Estimated by a model fitted to DFT

Calculations on Ag occupying one Hf site and Y at a site normally held by Zr on neighbouring sites in HfZrO4 (Pc) (an ordered alloy) with ML-HSE06 yield a complex binding energy, Ag_Hf(-1) + Y_Zr(-1) → Ag_Hf–Y_Zr(-2) of 0.18 eV.

With ML-predicted HSE06, we obtain for interstitial Cu and the Ag_Si substitutional defect on neighbouring sites in α-quartz SiO2 a binding energy of the complex formed via Ag_Si(0) + Cu_i(+1) → Ag_Si–Cu_i(+1) of 3.1 eV.

Calculations on Mg at a site normally held by Al and substitutional Se on the O site on neighbouring sites in θ-Al2O3 with surrogate HSE06 yield a binding energy (positive if they attract) (Mg_Al(-1) + Se_O(+2) → Mg_Al–Se_O(+1)) of 1.62 eV.

With ML-predicted HSE06, we obtain for the 1NN complex of the C_O substitutional defect with Zn on the Ge sublattice in quartz-type GeO2 a pair binding energy at total charge +1 of 4.89 eV.

Calculations on a complex of a Lu_Zn substitution and sodium substituting for indium in crystalline InGaZnO4, with Ga and Zn ordered in rows with ML-predicted HSE06 yield an association energy for Lu_Zn(+1) + Na_In(0) → Lu_Zn–Na_In(+1) of 0.24 eV.

With ML-HSE06, we obtain for an extra O atom between lattice sites directly beside a single Na atom replacing In in bixbyite In2O3 a complex binding energy for total charge -1 of 1.71 eV.

With ML-estimated HSE06, we obtain for W on the Ga sublattice adjacent to C on the Ga sublattice in wurtzite GaN a pair binding energy (C_Ga(+1) + W_Ga(+2) → C_Ga–W_Ga(+3)) of 0.08 eV.

Calculations on one Fe atom in place of a host Al atom directly beside the C-on-N substitution in wurtzite AlN (P63mc) with estimated HSE06 yield an energy lowering upon pairing, C_N(+1) + Fe_Al(0) → C_N–Fe_Al(+1) of 0.87 eV.

Calculations on the Cu interstitial directly beside one Ca atom in place of a host Zr atom in monoclinic ZrO2 with ML-predicted HSE06 yield a defect-pair binding energy for Ca_Zr(-2) + Cu_i(+2) → Ca_Zr–Cu_i(0) of 1.2 eV.

Calculations on substitutional palladium on the silicon sublattice next to sulfur substituting for carbon in 4H-SiC with ML-HSE06 yield a binding energy at E_F = the valence band's top of 0.42 eV.

Calculations on the K_Mo-Se_S pair in bulk 2H-MoS2 with ML-HSE06 yield a binding energy with pair and constituents neutral of 0.2 eV.

With ML-predicted HSE06, we obtain for the first-neighbour pair formed by the Be interstitial and the Ga interstitial in β-Ga2O3 (C2/m) a pair binding energy at total charge +1 of 0.72 eV.

With ML-predicted HSE06, we obtain for the nearest-neighbour configuration of the F interstitial and N on the As sublattice in zinc-blende GaAs an energy released by the reaction N_As(0) + F_i(-1) → N_As–F_i(-1) of 0.34 eV.

With ML-HSE06, we obtain for the nearest-neighbour pair of the As-on-N substitution and substitutional F on the N site in h-BN (P63/mmc) a binding energy for As_N(0) + F_N(+2) → As_N–F_N(+2) of 0.66 eV.

Calculations on the nearest-neighbour pair of W substituting for Al and C at a site normally held by As in zinc-blende AlAs with ML-HSE06 yield a binding energy of the neutral pair of 2.1 eV.

Calculations on Ga on Zn's site next to Ti on Zn's site in wurtzite ZnO (P63mc) with ML-estimated HSE06 yield a binding energy (positive if they attract) (Ga_Zn(+1) + Ti_Zn(+1) → Ga_Zn–Ti_Zn(+2)) of -0.51 eV.

With estimated HSE06, we obtain for substitutional O on the Se site and Ti on the W sublattice on neighbouring sites in 2H-WSe2 an association energy for O_Se(0) + Ti_W(0) → O_Se–Ti_W(0) of 0.4 eV.

With estimated HSE06, we obtain for Ca at an In site paired with interstitial O in zinc-blende InP (F-43m) a binding energy (positive if they attract) (between neutral defects) of 0.28 eV.

With ML-estimated HSE06, we obtain for the V_O defect adjacent to a single As atom replacing O in monoclinic HfO2 an energy lowering upon pairing, As_O(-1) + v_O(-2) → As_O–v_O(-3) of 0.64 eV.

Calculations on the N_O-P_Cu complex in Cu2O (Pn-3m) with ML-predicted HSE06 yield an energy gain upon N_O(-1) + P_Cu(+2) → N_O–P_Cu(+1) of 2.1 eV.

With ML-HSE06, we obtain for the Al_Cd-I_Te complex in zinc-blende CdTe (F-43m) a fixed-charge binding energy (q = +2) of -0.35 eV.

With surrogate HSE06, we obtain for the Ti interstitial and one Sc atom in place of a host Ti atom on neighbouring sites in rutile TiO2 an energy released by the reaction Sc_Ti(-1) + Ti_i(+4) → Sc_Ti–Ti_i(+3) of 0.57 eV.

Calculations on a complex of the manganese interstitial and the vanadium interstitial in Si (silicon) with ML-HSE yield a complex binding energy (positive means attraction) for Mnᵢ⁰ + vanadiumᵢ⁰ → (Mnᵢ–vanadiumᵢ)⁰ of 1.29 eV.

With ML-estimated HSE06, we obtain for a nearest-neighbor pair of In replacing a Si atom and an Al atom occupying a Si site in sinoite (Si2N2O) a binding energy (attraction positive) for Al_Si(0) + In_Si(+1) → Al_Si–In_Si(+1) of 0.49 eV.